Surrogate-model predictions

compound	method	remark	W$_{sep}$ [J m⁻²]
Fm-3m ScS(100) on Pbcn MgTe2O5(001)	ML-estimated r²SCAN+rVV10	this method failed a lab check: work of separation	0.46
YSi2(11-20) [P6/mmm] grown on K2PtCl6(111) [Fm-3m]	ML-estimated r²SCAN+rVV10	this method failed a lab check: work of separation	0.68
AgCd$_{2}$GaS$_{4}$ (110) deposited on Li$_{2}$O (111)	ML-estimated r²SCAN+rVV10	-	0.31
W$_{2}$C (101) deposited on Na (111)	ML-estimated r²SCAN+rVV10	-	1.59
CuPd (110)–ZnWO$_{4}$ (010) interface	ML-estimated r²SCAN+rVV10	this method failed a lab check: a work of adhesion's change between two substrates	0.92
LiZn (100) deposited on NiB (010)	ML-estimated r²SCAN+rVV10	-	2.97
trigonal GeO$_{2}$ (10$\bar{1}$0) deposited on LaInO$_{3}$ (110)	ML-estimated r²SCAN+rVV10	-	2.22
Ti$_{2}$InN (10$\bar{1}$0) deposited on rhombohedral CuAlO$_{2}$ (01$\bar{1}$2)	ML-estimated r²SCAN+rVV10	this method failed a lab check: work of separation	0.76
fcc Co (111) deposited on Pt (111)	ML-estimated r²SCAN+rVV10	-	4.58
Cmcm ScSi(010) on Fm-3m K2S(110)	ML-estimated r²SCAN+rVV10	this method failed a lab check: work of separation	0.63
Cu$_{2}$ZnSiTe$_{4}$ (110) deposited on CuAlTe$_{2}$ (110)	ML-estimated r²SCAN+rVV10	-	0.73
V$_{2}$GaC (0001) deposited on CuInO$_{2}$ (01$\bar{1}$2)	ML-estimated r²SCAN+rVV10	this method failed a lab check: work of separation	2.91
Pm-3m SrTiO3(110) on Pnma YCrO3(001)	ML-estimated r²SCAN+rVV10	-	3.13
PdCoO$_{2}$ (0001) deposited on TaO$_{2}$ (110)	ML-estimated r²SCAN+rVV10	-	2.71
MnBi (10$\bar{1}$0) deposited on NdHg (110)	ML-estimated r²SCAN+rVV10	-	1.38
FeAl$_{6}$ (111) deposited on PtS (001)	ML-estimated r²SCAN+rVV10	this method failed a lab check: work of separation	2.11